Please note that all values here are machine-learned estimates of the indicated method's results, not actual calculations or measurements. Some random noise has been added.

The predicted interfacial segregation energy for the Zr_i defect in the interfacial region of Ta2AlC (MAX phase)/Si(111) (remark: an idealized interface), using estimated r2SCAN, is about -2.2 eV.
The segregation energy (energy change on moving the dopant from inside the semiconductor to its most stable interface site) obtained with estimated r2SCAN for Ga at a site normally held by Si at the interface that Si(001) forms with IrSn (remark: an idealized interface) is about -1.10 eV.
Going by estimated r2SCAN, the interface segregation energy (lowest-energy interface site minus semiconductor bulk site) for a single Na interstitial at the junction of Lu (hcp) and Si(001) (remark: an idealized interface) should be about -1.8 eV.
System: an interface between Rh2Ge and Si(001) containing an extra Na atom between lattice sites (remark: an idealized interface); functional: estimated r2SCAN; segregation energy per dopant atom: about -2.4 eV.
What does estimated r2SCAN give for the interface segregation energy (lowest-energy interface site minus semiconductor bulk site) of an extra N atom between lattice sites at the buried interface of Pt2Si-covered Si(111) (remark: an idealized interface)? about -0.74 eV.
Checked the estimated r2SCAN segregation energy (minimum dopant energy over interface sites minus its energy within the semiconductor) for a substitutional As atom located at the Si(001)/Pt (fcc) boundary (remark: an idealized interface) and got -0.8 eV.
When interstitial Nb placed at the amorphous Ti0.8Zr0.2O2-on-Ge(001) interface (remark: an idealized interface; a learned potential made the glass) is treated with estimated r2SCAN, the segregation energy (minimum dopant energy over interface sites minus its energy within the semiconductor) is -2.0 eV.
The estimated r2SCAN segregation energy (final minus initial energy as the dopant leaves the semiconductor interior for the best interface site) for Sc on Ge(001) with W at an interstitial site at the interface (remark: an idealized interface) is -2.4 eV.
For one Be atom in place of a host Si atom at the interface that Si(001) forms with Os (remark: an idealized interface), the segregation energy per dopant atom at the estimated r2SCAN level of theory is -2.35 eV.
The segregation energy per atom (most stable interface position minus a position inside the semiconductor) that estimated r2SCAN assigns to the In-on-Si substitution at the interface of amorphous TaYO4 on Si(001) (remark: an idealized interface; a learned potential made the glass) is about 0.0 eV.
Density functional theory with estimated r2SCAN puts the interface segregation energy (lowest-energy interface site minus semiconductor bulk site) for one Zr atom in an interstitial position at the boundary between Si(001) and a film of CaGe (CrB type) (remark: an idealized interface) at -1.56 eV.
Estimated r2SCAN solute segregation energy (energy with the dopant at its preferred interface site less that with it in the semiconductor) for the Li_i defect at the buried interface of BaGe6-covered Si(001) (remark: an idealized interface): -0.97 eV.
In this work, the best-site segregation energy (interface minus semiconductor interior) for Ge on the Si sublattice at the ZrSi (FeB type)/Si(110) interface (remark: an idealized interface) at the estimated r2SCAN level is about 0.2 eV.
When interstitial Mn at the buried interface of V3Pt-covered Si(111) (remark: an idealized interface) is treated with estimated r2SCAN, the dopant segregation energy (best interface site relative to the semiconductor interior, negative if the interface is preferred) is -1.4 eV.
With estimated r2SCAN, the interfacial segregation energy (energy at the preferred interface site, taking the semiconductor interior as zero) for one B atom in place of a host Si atom at the interface of Sc (hcp) on SiGe(001) (remark: an idealized interface) is -0.95 eV.
The estimated r2SCAN number for the dopant segregation energy (best interface site relative to the semiconductor interior, negative if the interface is preferred) of an interface between Nb (bcc) and Si(110) containing interstitial Cu (remark: an idealized interface) is about -2.0 eV.
